Estimates, from a fitted model

# ML-estimated modulus of rigidity [gigapascals]; ML-estimated thermal conductivity [W/(cm K)]; ML-estimated ΔH_f [eV per atom]; ML-estimated Debye temperature [kelvin]
GaNi₂C, 61, 0.224, -0.11, 360
MnGe₂Ti, 69, 0.061, -0.44, 420
B₂Ge₂Sr, 70, 0.101, -0.33, 460
Co0.96Pt0.04 [Im-3m], 81, 0.87, -0.01, 430
LaSb₂Se₄Cl, 18.4, 0.0065, -1.00, 200
HoV6Sn8, 66, 0.0289, -0.22, 350
arsenic pentachloride, 4.42, 0.0133, -0.59, 150
CuFe(GeO3)2, 44.9, 0.0479, -1.66, 440
NbLi₃I₃Cl₅, 7.4, 0.0074, -1.44, 160
calcium monophosphide, 33.6, 0.0399, -1.23, 410
ReHo₂CsO₇, 45.2, 0.0130, -2.86, 310
Si(CrO4)2, 24.4, 0.0476, -1.89, 390
Hf₂.₄₂P₂Sn₀.₅₈, 76, 0.140, -1.23, 320
NaCd3Sb3F16, 14.9, 0.0081, -2.43, 230
FeHfO₃, 72, 0.0365, -2.83, 420
CdNa₂Se₂O₈, 21.4, 0.0167, -1.34, 310
FeSn3H12Br3O12, 16.7, 0.0216, -1.23, 290
B₃DyLi₆O₉, 40.6, 0.0248, -2.76, 550
NiIn₃, 35.0, 0.281, -0.17, 240
BiDy₂RbCl₁₀, 9.7, 0.00458, -2.04, 170
Mo₃Fe₃Al₂O₁₂, 70, 0.0441, -2.21, 520
PtS₁.₈₇₁₅Se₀.₀₉₈₅, 35.8, 0.331, -0.37, 250
Co₂Nb₆GeO₁₉, 77, 0.0198, -2.56, 530
Sr₅Se₃, 19.2, 0.0118, -1.69, 220
MnTi₆GeC₄, 123, 0.131, -0.85, 640
CdCu₄, 40.4, 1.89, -0.01, 280
TaNbMo, 68, 0.60, -0.12, 310
Zr3PtN2, 105, 0.150, -1.56, 410
MgFe(SiO3)2, 69, 0.0469, -2.86, 630
Zn₂Er₂K, 13.2, 0.135, -0.21, 170
PdCuZr, 46.1, 0.224, -0.49, 290
PrCr₀.₃₇Ru₀.₆₃AsO, 54, 0.0261, -1.95, 300